A fitted model's guesses (not simulated directly)

PdNi4Be8 (space group R-3m) by ML-r2SCAN => K_0 167 GPa
Tl solute in Cu at 850 K by ML-r2SCAN => Gibbs energy of GB segregation -0.72 eV